Predictions of a model fitted to DFT (not first-principles results)

ML-r2SCAN+rVV10 with HSE06 band edges gives single-layer BiOBr supported on As(0001) (remark: this method failed a lab check) a Φ_Bn of -0.14 eV.
ML-r2SCAN+rVV10 with HSE06 band edges gives single-layer MoSi2N4 supported on Cu(100) (remark: this method failed a lab check) a Φ_Bn of 0.13 eV.
ML-r2SCAN+rVV10 with HSE06 band edges gives single-layer BiOCl supported on In(101) (remark: this method failed a lab check) a Φ_Bn of -0.31 eV.
ML-r2SCAN+rVV10 with HSE06 band edges predicts that single-layer BiOBr supported on 1T-TaSe2 (remark: this method failed a lab check) has a Φ_Bn of 0.17 eV.
ML-r2SCAN+rVV10 with HSE06 band edges predicts that single-layer MoSSe (S side down) supported on In(001) (remark: this method failed a lab check) has a Φ_Bn of 0.26 eV.
ML-r2SCAN+rVV10 with HSE06 band edges predicts that single-layer PtSe2 supported on VN(100) (remark: this method failed a lab check) has a Φ_Bn of 0.52 eV.
ML-r2SCAN+rVV10 with HSE06 band edges predicts that single-layer WSSe (S side down) supported on NbN(100) (remark: this method failed a lab check) has a Φ_Bn of 0.31 eV.
ML-r2SCAN+rVV10 with HSE06 band edges gives monolayer MoSSe (Se side down) on ZrSiS (remark: this method failed a lab check) a Φ_Bn of 1.25 eV.
ML-r2SCAN+rVV10 with HSE06 band edges gives single-layer WSi2N4 supported on Ca2N (remark: this method failed a lab check) a Φ_Bn of 0.20 eV.
ML-r2SCAN+rVV10 with HSE06 band edges gives monolayer PtSe2 on Pd(111) (remark: this method failed a lab check) a Φ_Bn of 1.15 eV.
ML-r2SCAN+rVV10 with HSE06 band edges predicts that monolayer α-In2Se3 (tetrahedral In down) on Nb(110) (remark: this method failed a lab check) has a Φ_Bn of 0.49 eV.
ML-r2SCAN+rVV10 with HSE06 band edges predicts that monolayer InSe on Mo(110) (remark: this method failed a lab check) has a Φ_Bn of 1.00 eV.
ML-r2SCAN+rVV10 with HSE06 band edges gives monolayer MoSi2N4 on Ti2CCl2 (remark: this method failed a lab check) a Φ_Bn of 1.36 eV.
ML-r2SCAN+rVV10 with HSE06 band edges gives single-layer α-In2Se3 (octahedral In down) supported on Re(0001) (remark: this method failed a lab check) a Φ_Bn of -0.20 eV.
ML-r2SCAN+rVV10 with HSE06 band edges predicts that single-layer SnO supported on RuO2(110) (remark: this method failed a lab check) has a Φ_Bn of 2.32 eV.
ML-r2SCAN+rVV10 with HSE06 band edges predicts that single-layer HfSe2 supported on PdTe2 (remark: this method failed a lab check) has a Φ_Bn of 0.27 eV.
ML-r2SCAN+rVV10 with HSE06 band edges predicts that single-layer GaSe supported on PdTe2 (remark: this method failed a lab check) has a Φ_Bn of 1.32 eV.
ML-r2SCAN+rVV10 with HSE06 band edges gives single-layer ZrSe3 supported on Ag(111) (remark: this method failed a lab check) a Φ_Bn of 0.32 eV.
ML-r2SCAN+rVV10 with HSE06 band edges predicts that single-layer PtSe2 supported on Ni(111) (remark: this method failed a lab check) has a Φ_Bn of 1.12 eV.
ML-r2SCAN+rVV10 with HSE06 band edges predicts that single-layer BiOI supported on Tl(0001) (remark: this method failed a lab check) has a Φ_Bn of -0.57 eV.
ML-r2SCAN+rVV10 with HSE06 band edges predicts that single-layer MoTe2 supported on Ti(10-10) (remark: this method failed a lab check) has a Φ_Bn of 0.76 eV.
ML-r2SCAN+rVV10 with HSE06 band edges predicts that monolayer SnSe2 on CuZn(110) (remark: this method failed a lab check) has a Φ_Bn of 0.28 eV.
ML-r2SCAN+rVV10 with HSE06 band edges gives single-layer WSSe (Se side down) supported on HfSiS (remark: this method failed a lab check) a Φ_Bn of 1.48 eV.
ML-r2SCAN+rVV10 with HSE06 band edges predicts that single-layer WSi2N4 supported on Ga(010) (remark: this method failed a lab check) has a Φ_Bn of 1.43 eV.